Surrogate-model predictions

cubic PmPo(100) deposited on hexagonal AlTi4N3(0001) | surrogate r2SCAN+rVV10 | work of interfacial separation: 2.36 J/m2
tetragonal Pa(101) deposited on cubic Au(100) | surrogate r2SCAN+rVV10 | work of interfacial separation: 3.98 J/m2
cubic Pd(100) deposited on cubic Ag(110) | surrogate r2SCAN+rVV10 | work of interfacial separation: 3.06 J/m2
hexagonal Zr5Ge3(10-10) deposited on cubic ZrRh3(100) | surrogate r2SCAN+rVV10 | work of interfacial separation: 4.93 J/m2
Pm-3m RuAl(100) on P63/mmc Pt2Si3(10-10) | surrogate r2SCAN+rVV10 | work of interfacial separation: 4.93 J/m2
film of Sn(100) on Nb2C(0001) | surrogate r2SCAN+rVV10 (remark: this method has passed no lab check, and failed one on pairs that react) | work of separation (WoS): 3.26 J/m2
Cmcm Nb2B3(010) on P42/mnm IrO2(100) | surrogate r2SCAN+rVV10 | work of interfacial separation: 5.02 J/m2
P212121 BeO2H2(001) on P213 RuSi(110) | surrogate r2SCAN+rVV10 | work of interfacial separation: 0.42 J/m2
P4/mmm MnAl(001) on P4/nmm SrTiN2(001) | surrogate r2SCAN+rVV10 (remark: this method failed a lab check: work of separation) | work of interfacial separation: 1.67 J/m2
P42/mnm RuO2(110) on P-4m2 HgCdTe2(112) [zincblende (110)] | surrogate r2SCAN+rVV10 (remark: this method failed a lab check: work of separation) | work of interfacial separation: 0.91 J/m2
hexagonal ZrTe(10-11) deposited on orthorhombic AlGaN2(100) [wurtzite (11-20)] | surrogate r2SCAN+rVV10 (remark: this method failed a lab check: work of separation) | work of interfacial separation: 1.9 J/m2
hexagonal Dy(10-11) deposited on monoclinic Pt6Si5(001) | surrogate r2SCAN+rVV10 | work of interfacial separation: 4.09 J/m2
cubic Mg2Sn(111) deposited on hexagonal CaAgAs(10-10) | surrogate r2SCAN+rVV10 | work of interfacial separation: 1.22 J/m2
Tl(0001) on YVO4(110) (zircon structure) | surrogate r2SCAN+rVV10 (remark: this method failed a lab check: a work of adhesion's change between two substrates) | work of separation (WoS): 0.47 J/m2
hexagonal NiSb(10-10) deposited on cubic YIr2(100) | surrogate r2SCAN+rVV10 | work of interfacial separation: 2.91 J/m2
cubic TiN(100) deposited on cubic AgCl(100) | surrogate r2SCAN+rVV10 (remark: this method failed a lab check: work of separation) | work of interfacial separation: 1.01 J/m2
orthorhombic PbZrO3(001) deposited on cubic ScF3(100) | surrogate r2SCAN+rVV10 | work of interfacial separation: 1.22 J/m2
P4/mmm FePd(101) on I4/mcm CuAl2(110) | surrogate r2SCAN+rVV10 | work of interfacial separation: 3.65 J/m2
hexagonal YSi2(10-10) deposited on cubic KI(100) | surrogate r2SCAN+rVV10 (remark: this method failed a lab check: work of separation) | work of interfacial separation: 0.28 J/m2
cubic LuRh2(111) deposited on orthorhombic Al4CO4(110) | surrogate r2SCAN+rVV10 (remark: this method failed a lab check: work of separation) | work of interfacial separation: 2.21 J/m2
orthorhombic Pt2Ge3(201) deposited on cubic Co2FeSi(111) | surrogate r2SCAN+rVV10 | work of interfacial separation: 3.52 J/m2
cubic NdZn(110) deposited on tetragonal NbPd3(112) | surrogate r2SCAN+rVV10 | work of interfacial separation: 3 J/m2
P6/mmm ZrB2(10-11) on P-31c Ti6O(0001) | surrogate r2SCAN+rVV10 | work of interfacial separation: 4.49 J/m2
tetragonal TaRu(101) deposited on cubic TbZn(110) | surrogate r2SCAN+rVV10 | work of interfacial separation: 3.32 J/m2